Crystal	Functional	Remark	Work of separation [J/m²]
tetragonal HfO2(001) with a rhombohedral CdCN2(11-20) overlayer	ML-r²SCAN+rVV10	this method failed a lab check	0.94